Machine-learning estimates, not calculations

At the estimated HSE06 level, one B atom in place of a host Ga atom with the Hf-on-Ga substitution as its nearest neighbour in zinc-blende GaAs [F-43m] shows a binding energy (attraction positive) for B_Ga(0) + Hf_Ga(+1) → B_Ga–Hf_Ga(+1) of 0.03 eV.
According to ML-HSE06, Ga at a C site beside a F_C substitution in 4H-SiC has a binding energy associated with F_C(+1) + Ga_C(-1) → F_C–Ga_C(0) of 1.6 eV.
At the surrogate HSE06 level, the Fe_Ga-Hf_Ga complex in wurtzite GaN shows a binding energy (Fermi level at the valence band's top) of 0.09 eV.
According to ML-HSE06, one Al atom in place of a host Ti atom and the Ge-on-Ti substitution on neighbouring sites in anatase TiO2 [I41/amd] (remark: shallow levels aren't counted) has a 0/-1 level below the conduction band minimum of 2.84 eV.